Surrogate-model predictions

4H-SiC in P63mc, Pd on Si's site next to Ti on Si's site by surrogate HSE06 → binding energy (positive if they attract) (Pd_Si(+1) + Ti_Si(0) → Pd_Si–Ti_Si(+1)) 0.08 eV
rutile GeO2, substitutional Ti on the Ge site and the Ni interstitial side by side by surrogate HSE06 (remark: shallow levels aren't counted) → transition level above valence band (+1/0) 3.01 eV
SiGe, ordered as zinc blende (the real alloy is random), interstitial Fe beside P substituting for Si by estimated HSE06 (remark: shallow levels aren't counted) → transition level above valence band (+1/0) 1.09 eV
HfZrO4 in Pc, complex of Al substituting for Hf and a Zn_Hf substitution, an ordered alloy by estimated HSE06 (remark: shallow levels aren't counted) → -1/-3 level relative to the VBM 1.73 eV
3C-GaP, Lu_Ga-F_i complex by ML-predicted HSE06 (remark: shallow levels aren't counted) → transition level above valence band (+1/-1) 0.37 eV
θ-Al2O3, O-site As with an adjacent O vacancy [+1] by estimated r2SCAN → migration barrier 2.68 eV
InGaZnO4 in P2/m, Fe atom occupying an In site next to Nb substituting for Zn, an ordered alloy by surrogate HSE06 → binding energy (attraction positive) for Fe_In(0) + Nb_Zn(+3) → Fe_In–Nb_Zn(+3) 0.05 eV
bixbyite Y2O3, Hf_Y-K_i complex by ML-predicted HSE06 → binding energy in the neutral charge state 0.65 eV
TiO2 in P42/mnm, vanadium migration by the interstitial mechanism, rutile, charge +3 by surrogate r²SCAN → migration barrier 1.13 eV
wurtzite AlN in P63mc, single Cr interstitial as a nearest neighbour of Y on the Al sublattice by surrogate HSE06 → pair binding energy (Y_Al(0) + Cr_i(+1) → Y_Al–Cr_i(+1)) 0.32 eV
zinc-blende InP, complex of an Al atom occupying an In site and an extra, interstitial Ni atom by ML-predicted HSE06 → stabilization energy of the pair in Al_In(0) + Ni_i(+1) → Al_In–Ni_i(+1) 0.1 eV
BN in F-43m, S_N-Y_B complex by ML-estimated HSE06 → energy lowering upon pairing, S_N(+1) + Y_B(0) + e⁻ → S_N–Y_B(0) 0.12 eV
Pt in Fm-3m, cadmium migration by the vacancy mechanism, fcc, on Pt's site, paired with a vacancy of Pt by ML-predicted r2SCAN → hopping barrier for long-range diffusion 1.56 eV
Si-I, complex of a Bi_Si substitution and a Cu atom at an interstitial site by ML-HSE06 → binding energy, neutral complex from neutral partners 0.31 eV
rutile SnO2, complex of nitrogen on the oxygen site and scandium replacing a tin atom by ML-HSE06 → binding energy associated with N_O(0) + Sc_Sn(-1) → N_O–Sc_Sn(-1) -0.11 eV
Si2N2O in Cmc21, Li_Si-O_N complex by surrogate HSE06 → neutral binding energy 5.9 eV